Surrogate-model predictions

{"formula": "orthorhombic Cu3Sn(001) on trigonal SrZn2As2(10-11)", "xc": "ML-r2SCAN+rVV10", "remark": "this method failed a lab check: work of separation", "ideal work of separation (W_sep) [J m-2]": 0.85}
{"formula": "Pb(001)/corundum-structured In2O3(0001) interface", "xc": "ML-r2SCAN+rVV10", "remark": "this method failed a lab check: a work of adhesion's change between two substrates", "separation work [J m-2]": 1.01}
{"formula": "orthorhombic BaPd(010) on B2 ErMg(111)", "xc": "ML-r2SCAN+rVV10", "ideal work of separation (W_sep) [J m-2]": 1.35}
{"formula": "rutile RuO2(101) on orthorhombic Ni2Ge(101)", "xc": "ML-r2SCAN+rVV10", "ideal work of separation (W_sep) [J m-2]": 2.2}
{"formula": "bcc Ta(100) on cubic CsAu(110)", "xc": "ML-r2SCAN+rVV10", "remark": "this method failed a lab check: work of separation", "ideal work of separation (W_sep) [J m-2]": 1.63}
{"formula": "tetragonal MnPd(110) on tetragonal SrNb4O6(001)", "xc": "ML-r2SCAN+rVV10", "ideal work of separation (W_sep) [J m-2]": 1.42}
{"formula": "CsCl-type NdCd(100) on cubic LaNi2(111)", "xc": "ML-r2SCAN+rVV10", "ideal work of separation (W_sep) [J m-2]": 2.45}
{"formula": "Y(0001) on C-ended Ti3AlC(001) (antiperovskite structure)", "xc": "ML-r2SCAN+rVV10", "remark": "this method has passed no lab check, and failed one on pairs that react", "separation work [J m-2]": 2.61}